Compound	Symmetry	System	Functional	Defect formation energy [eV]
WSO6	R-3	neutral O vacancy, O-rich	ML-r2SCAN+U	1.8
Li2Fe2O3	R-3m	neutral O vacancy, O-rich	ML-r2SCAN+U	5.4
Nb2InB3	Cmmm	V_B⁰ center, B-rich growth conditions	ML-r2SCAN meta-GGA	1.1
Hf2Zn2CoGe3	R-3m	neutral Zn vacancy, Zn-rich	ML-r2SCAN meta-GGA	0.1
CuGeAsS	Pca21	V_S⁰ center, S-rich growth conditions	ML-r2SCAN meta-GGA	2.1
Sc5Si2Bi	I4/mcm	neutral Si vacancy, Si-rich	ML-r2SCAN meta-GGA	3.1
Ga4SnS4	Pbam	V_Ga⁰ center, Ga-rich growth conditions	ML-r2SCAN+rVV10	3.0
titanium trialuminide	I4/mmm	V_Ti⁰ center, Ti-rich growth conditions	ML-r2SCAN meta-GGA	2.7
GeTi2O6	Pbcn	V_O⁰ center, O-rich growth conditions	ML-r2SCAN meta-GGA	4.6
Co4Si7P	P-43m	V_Si⁰ center, Si-rich growth conditions	ML-r2SCAN meta-GGA	1.3
Y5Ir3	P63/mcm	V_Ir⁰ center, Ir-rich growth conditions	ML-r2SCAN meta-GGA	2.2
ScThAs2	I41/amd	V_As⁰ center, As-rich growth conditions	ML-r2SCAN meta-GGA	4.1
YFeCoGe2	I-4m2	V_Co⁰ center, Co-rich growth conditions	ML-r2SCAN meta-GGA	0.7
NaWN2	R-3m	neutral N vacancy, N-rich	ML-r2SCAN meta-GGA	1.4
K2La2O(BO3)2	P21/c	V_K⁰ center, K-rich growth conditions	ML-r2SCAN meta-GGA	4.3
cesium metatitanate	P21/m	V_Cs⁰ center, Cs-rich growth conditions	ML-r2SCAN meta-GGA	4.2
SmFeV2	P4/nmm	v_Fe⁰ center, Fe-rich growth conditions	ML-r2SCAN meta-GGA	1.7
Sr2TiSiO6	P21/m	V_Sr⁰ center, Sr-rich growth conditions	ML-r2SCAN+U	9.8
AlTe2O6	R3m	neutral O vacancy, O-rich	ML-r2SCAN meta-GGA	1.6
Cr4CoP3	Pmm2	V_Co⁰ center, Co-rich growth conditions	ML-r2SCAN meta-GGA	1.0
Sr7Au3	P63mc	V_Sr⁰ center, Sr-rich growth conditions	ML-r2SCAN meta-GGA	1.0
Na2FeF5	C2/c	V_F⁰ center, F-rich growth conditions	ML-r2SCAN+U	4.1
In11Ta5O28	C2/m	V_O⁰ center, O-rich growth conditions	ML-r2SCAN meta-GGA	3.2
Pr4Mn3AlAg4	Pmm2	V_Al⁰ center, Al-rich growth conditions	ML-r2SCAN meta-GGA	1.8
Nb2CAs	P63/mmc	neutral As vacancy, As-rich	ML-r2SCAN meta-GGA	2.3
Sm3ScN	Pm-3m	neutral N vacancy, N-rich	ML-r2SCAN+rVV10	4.2
body-centered cubic titanium	-	V_Ti⁰ center, Ti-rich growth conditions	ML-r2SCAN meta-GGA	1.7
Fe2TaSi	Cmcm	V_Si⁰ center, Si-rich growth conditions	ML-r2SCAN meta-GGA	3.2
AgZn2GaSe4	I-4	V_Se⁰ center, Se-rich growth conditions	ML-r2SCAN meta-GGA	2.7
ZnCo2	P63/mmc	neutral Co vacancy, Co-rich	ML-r2SCAN meta-GGA	0.9
Ac12PbAs7O32	Cm	V_O⁰ center, O-rich growth conditions	ML-r2SCAN meta-GGA	1.6